Estimates for ideal, clean interfaces

crystal	method	remark	work of separation [J/m²]
NiSb₂ (101)/cubic GeTe (100) interface	surrogate r²SCAN+rVV10	this method failed a lab check: work of separation	0.71
As₂S₃ (010)/InP (110) interface	surrogate r²SCAN+rVV10	-	0.38
SrPd₅ (101̄0)/MgSiAs₂ (110) interface	surrogate r²SCAN+rVV10	this method failed a lab check: work of separation	2.88
LiPd (0001)/MoSi₂ (110) interface	surrogate r²SCAN+rVV10	-	3.16
t-HfO₂ (100)/Li₂Se (110) interface	surrogate r²SCAN+rVV10	-	0.97
hexagonal Co (101̄0)/BiNbO₄ (100) interface	surrogate r²SCAN+rVV10	this method failed a lab check: work of separation	1.63
interface between Cu (111) and ZrO₂ (110) (polar orthorhombic hafnia structure)	surrogate r²SCAN+rVV10	this method failed a lab check: a work of adhesion's change between two substrates	1.29
TiSe₂ (0001)/CoSn (0001) interface	surrogate r²SCAN+rVV10	-	1.31
P-3m1 HfTe2(0001) on I4/mcm TlInSe2(100)	surrogate r²SCAN+rVV10	this method failed a lab check: work of separation	0.24
Ti₃Se₄ (101̄0)/Rb₂SnCl₆ (110) interface	surrogate r²SCAN+rVV10	this method failed a lab check: work of separation	1.2
ZnF₂ (100)/SrTiO₃ (110) interface	surrogate r²SCAN+rVV10	-	2
NiO (100)/Rh₂S₃ (010) interface	surrogate r²SCAN+rVV10	-	1.02